Predictions of a model fitted to DFT for real and hypothetical materials (not calculations).

ML-r2SCAN gives K2 Li1 O4 V1 (Cmc2_1, no. 36) a formation energy of -2.4 eV per atom. ML-r2SCAN predicts that Ag1 As3 Nd2 Sc4 (I-4m2, no. 119) has a formation energy of -1.0 eV per atom. ML-r2SCAN predicts that C5 Sc4 Ta2 (P2/m, no. 10) has a formation energy of -0.7 eV per atom. ML-r2SCAN gives Au2 Cu4 La3 Sn11 (P-3m1, no. 164) a formation energy of -0.4 eV per atom. ML-r²SCAN+rVV10 predicts that K6ZnP5 (C2221) has a formation energy of -0.5 eV per atom. ML-r2SCAN gives Au1 Bi1 Nb6 (Pmma, no. 51) a formation energy of 0.0 eV per atom. ML-r²SCAN+rVV10 predicts that Ag1 S2 Y1 (P-3m1, no. 164) has a formation energy of -1.5 eV per atom. ML-r2SCAN gives Al2 Ba1 Ca1 Ni1 Rh1 (Pbcm, no. 57) a formation energy of -0.5 eV per atom. ML-r2SCAN gives La1 Pt1 Si1 (P-6m2, no. 187) a formation energy of -1.2 eV per atom. ML-r2SCAN gives Ag1 O4 Sb1 (C2/c, no. 15) a formation energy of -0.8 eV per atom. ML-r²SCAN+rVV10 predicts that H16 O3 S1 Zn14 (Amm2, no. 38) has a formation energy of -0.3 eV per atom. ML-r2SCAN gives Fe1 Mn1 Ni1 Pd1 (I-4m2, no. 119) a formation energy of -0.2 eV per atom.